# Approximate values from a learned model for real and hypothetical materials (not first-principles results)

With ML-r2SCAN+rVV10, we obtain for amorphous W–N (83 at.% W and 17 at.% N, 2.382 g/cm3) (remark: a learned potential made the glass) a Young's modulus of elasticity of 277 GPa.
Calculations on amorphous SnAlInOx (Sn:Al:In = 58:37:5) with ML-r2SCAN+rVV10 (remark: a learned potential made the glass) yield a Young's modulus of elasticity of 144 GPa.
Calculations on amorphous Ta20Sb14As66 with ML-r2SCAN+rVV10 (remark: a learned potential made the glass) yield a Young's modulus of elasticity of 53 GPa.
With ML-r2SCAN+rVV10, we obtain for amorphous Si-B-O-N (cation ratio Si:B = 64:36, N/(N+O) = 0.73) (remark: a learned potential made the glass) a Young's modulus of elasticity of 178 GPa.
Calculations on amorphous AlBiZrCaOx (Al:Bi:Zr:Ca = 35:25:24:16) with ML-r2SCAN+rVV10 (remark: a learned potential made the glass) yield a Young's modulus of elasticity of 89 GPa.
Calculations on amorphous BBaNaOx (B:Ba:Na = 56:31:13) with ML-r2SCAN+rVV10 (remark: a learned potential made the glass) yield a Young's modulus of elasticity of 42 GPa.
Calculations on amorphous Zn-In-Sn-O (cation ratio Zn:In:Sn = 45:45:10) with ML-r2SCAN+rVV10 (remark: a learned potential made the glass) yield a Young's modulus of elasticity of 105 GPa.
With ML-r2SCAN+rVV10, we obtain for amorphous Ga54Sr30In16 oxide (remark: a learned potential made the glass) a Young's modulus of elasticity of 81 GPa.
With ML-r2SCAN+rVV10, we obtain for amorphous Ge–Si–Se–S (17 at.% Ge, 25 at.% Si, 32 at.% Se and 26 at.% S) (remark: a learned potential made the glass) a Young's modulus of elasticity of 19 GPa.
With ML-r2SCAN+rVV10, we obtain for amorphous Si64Hf18B18 oxynitride with 7% N (remark: a learned potential made the glass) a Young's modulus of elasticity of 70 GPa.
Calculations on amorphous Al73Ge20Zr7 oxide with ML-r2SCAN+rVV10 (remark: a learned potential made the glass) yield a Young's modulus of elasticity of 142 GPa.
With ML-r2SCAN+rVV10, we obtain for amorphous Ge–Si–Se (17 at.% Ge, 11 at.% Si and 72 at.% Se) (remark: a learned potential made the glass) a Young's modulus of elasticity of 13 GPa.
Calculations on amorphous Sb18Ge6Zn3Se73 with ML-r2SCAN+rVV10 (remark: a learned potential made the glass) yield a Young's modulus of elasticity of 17 GPa.
Calculations on amorphous Ge–Te–S (12 at.% Ge, 47 at.% Te and 41 at.% S) with ML-r2SCAN+rVV10 (remark: a learned potential made the glass) yield a Young's modulus of elasticity of 17 GPa.
With ML-r2SCAN+rVV10, we obtain for amorphous Fe86Sc14 oxide (remark: a learned potential made the glass) a Young's modulus of elasticity of 108 GPa.
Calculations on amorphous Si79B21 oxynitride with 36% N with ML-r2SCAN+rVV10 (remark: a learned potential made the glass) yield a Young's modulus of elasticity of 109 GPa.
Calculations on amorphous Y-B-O-N (cation ratio Y:B = 65:35, N/(N+O) = 0.29) with ML-r2SCAN+rVV10 (remark: a learned potential made the glass) yield a Young's modulus of elasticity of 100 GPa.
Calculations on amorphous Ba–Te–Se–S (47 at.% Ba, 30 at.% Te, 12 at.% Se and 11 at.% S) with ML-r2SCAN+rVV10 (remark: a learned potential made the glass) yield a Young's modulus of elasticity of 31 GPa.
With ML-r2SCAN+rVV10, we obtain for amorphous titanium aluminum germanium oxide (Al/(Ti+Al+Ge) = 0.13, Ge/(Ti+Al+Ge) = 0.08) (remark: a learned potential made the glass) a Young's modulus of elasticity of 122 GPa.
Calculations on amorphous As–Sb–Se (28 at.% As, 24 at.% Sb and 48 at.% Se) with ML-r2SCAN+rVV10 (remark: a learned potential made the glass) yield a Young's modulus of elasticity of 19 GPa.
With ML-r2SCAN+rVV10, we obtain for amorphous Ge–P–Te–Se (16 at.% Ge, 17 at.% P, 40 at.% Te and 27 at.% Se) (remark: a learned potential made the glass) a Young's modulus of elasticity of 18 GPa.
Calculations on amorphous Ta68Si18Sr14 oxide with ML-r2SCAN+rVV10 (remark: a learned potential made the glass) yield a Young's modulus of elasticity of 79 GPa.
Calculations on amorphous N55Si32C13 at 3.084 g/cm³ with ML-r2SCAN+rVV10 (remark: a learned potential made the glass) yield a Young's modulus of elasticity of 285 GPa.
With ML-r2SCAN+rVV10, we obtain for amorphous NbSiOx (Nb:Si = 53:47) (remark: a learned potential made the glass) a Young's modulus of elasticity of 59 GPa.